# Properties predicted by machine learning for real and hypothetical materials

We ran ML-r²SCAN on Y2Zn3NiSn2Pt6 (space group P-6m2) and found that its electrical resistivity at 300 K is 24.8 uOhm cm.

When C7H17NO7S (space group P-1) is calculated with ML-HSE06, on the structure from r2SCAN, the electronic contribution to the dielectric constant is 2.33.

When yttrium hydride oxide (YHO) (space group P4/nmm) (calculated at 300 K) is calculated with ML-r²SCAN, the isotopically pure lattice thermal conductivity is 15.9 W/mK.

When O vacancy diffusion in AsCoOSm (space group P4/nmm) (path: the easiest) is calculated with ML-r2SCAN on a learned potential's paths, the E_mig is 1.60 eV.

When β-Ga₂O₃(-201) with a Cr₃Ga overlayer is calculated with ML-r2SCAN with HSE06 band edges (remark: this method failed a lab check), the barrier height ΦBn is 0.41 eV.

When a film of W(100) [Im-3m] on RuAl(100) [Pm-3m] is calculated with ML-r2SCAN+rVV10 (remark: this method failed a lab check), the work of separation is 6.96 J/m^2.

We ran ML-r²SCAN on RhRu₂Ta₃ (space group P4/mmm) and found that its plasma energy is 5.21 eV.

We ran an ML model of the study of a defect (r2SCAN+rVV10, against HSE06's band edges) on an interstitial H atom in Hg₂Se₄Sn (space group I-4) (remark: further charges may be stable) and found that its defect formation energy at mid-gap under the most favorable growth conditions is 0.73 eV.